ML-r²SCAN with HSE06's shift predicts that amorphous Zr36Al33Ba31 oxide (remark: a learned potential made the glass; this method failed a lab check) has an estimated Tauc gap energy ET of 5.4 eV.
ML-r2SCAN predicts that a neutral vacancy on the Fe sublattice (V(Fe)) in orthorhombic RbFe2Se3 (space group Cmcm, no. 63) (Fe-rich) has an E_f of 2.0 eV.
ML-r²SCAN+U gives the (100) surface of NiGeF4 (space group C2/c) an ionisation energy of 6.7 eV.
ML-r2SCAN predicts that Sr2W2N5 (space group C2/m) has an estimated band gap of 0.0 eV.
ML-r²SCAN+U gives monoclinic ordered Rb2CaMg0.875Cd0.125F6 (space group Cm, no. 8) a conduction-band effective mass of 0.6 m_0.
ML-HSE06 gives amorphous Ga93Y7 oxide (remark: a learned potential made the glass) an estimated Eg including tail states of 4.2 eV.
ML-r2SCAN gives FeBaIO6 (space group P312) a conduction-band effective mass of 2.7 m_0.
ML-r²SCAN with HSE06 band edges gives H in an interstitial position (H(i)) in orthorhombic ordered Cd0.5Zn0.5O (space group Pna21, no. 33) (growth conditions most conducive to defect formation) (remark: further charges may be stable) an energy of defect formation with the Fermi level at the gap centre of -0.2 eV.